Machine-learning estimates, not calculations

Calculations on the Cu(111)/ScPO$_{4}$(100) interface with ML-r²SCAN+rVV10 (remark: this method failed a lab check: a work of adhesion's change between two substrates) yield a work of separation of 0.66 J/m². Calculations on Aea2 Si2CN4(100) on I23 Bi12SiO20(100) with ML-r²SCAN+rVV10 yield a work of separation of 1.37 J/m². Calculations on Lu$_{2}$O$_{3}$(110) [Ia$\bar{3}$] with a HfMo$_{2}$(110) [Fd$\bar{3}$m] overlayer with ML-r²SCAN+rVV10 (remark: this method failed a lab check: work of separation) yield a work of separation of 2.3 J/m². Calculations on P-6m2 TaN(10-11) on Pnma Bi2S3(100) with ML-r²SCAN+rVV10 (remark: this method failed a lab check: work of separation) yield a work of separation of 2.67 J/m². Calculations on Mg$_{2}$Sn(110) [Fm$\bar{3}$m] with a SrS$_{2}$(112) [I4/mcm] overlayer with ML-r²SCAN+rVV10 yield a work of separation of 1.32 J/m². Calculations on HfRu(110) [Pm$\bar{3}$m] with a PtAl(110) [P2$_{1}$3] overlayer with ML-r²SCAN+rVV10 yield a work of separation of 3.8 J/m². With ML-r²SCAN+rVV10, we obtain for F-43m ZnS(110) on R-3m Bi2GeTe4(0001) a work of separation of 0.26 J/m². With ML-r²SCAN+rVV10, we obtain for KBr(110) [Fm$\bar{3}$m] with a TiGa$_{3}$(101) [I4/mmm] overlayer (remark: this method failed a lab check: work of separation) a work of separation of 0.48 J/m². Calculations on Zn$_{2}$V$_{2}$O$_{7}$(021) [C2/m] with a Cu$_{2}$SiSe$_{3}$(010) [Cc] overlayer with ML-r²SCAN+rVV10 yield a work of separation of 1.02 J/m². Calculations on P63/m Nb3Se4(11-20) on Fm-3m BaTe(100) with ML-r²SCAN+rVV10 (remark: this method failed a lab check: work of separation) yield a work of separation of 0.36 J/m². With ML-r²SCAN+rVV10, we obtain for C2/m Ni3Sn4(001) on Fm-3m Rh2P(100) a work of separation of 3.69 J/m². Calculations on KCl(100) [Fm$\bar{3}$m] with a BPO$_{4}$(100) [I$\bar{4}$] overlayer with ML-r²SCAN+rVV10 yield a work of separation of 0.21 J/m². With ML-r²SCAN+rVV10, we obtain for Bi$_{2}$Ru$_{2}$O$_{7}$(111) [Fd$\bar{3}$m] with a LiPd(0001) [P$\bar{6}$m2] overlayer a work of separation of 3.74 J/m². Calculations on AlInP$_{2}$(100) [P$\bar{4}$m2] [zincblende (110)] with an YPt$_{3}$(111) [Pm$\bar{3}$m] overlayer with ML-r²SCAN+rVV10 (remark: this method failed a lab check: work of separation) yield a work of separation of 2.21 J/m². Calculations on the Y(0001)/MoO$_{2}$($\bar{1}$01) interface with ML-r²SCAN+rVV10 (remark: this method has passed no lab check, and failed one on pairs that react) yield a work of separation of 3.74 J/m². Calculations on Ni$_{3}$Sn$_{4}$(20$\bar{1}$) [C2/m] with a Hf$_{5}$Al$_{3}$N(0001) [P6$_{3}$/mcm] overlayer with ML-r²SCAN+rVV10 yield a work of separation of 2.8 J/m².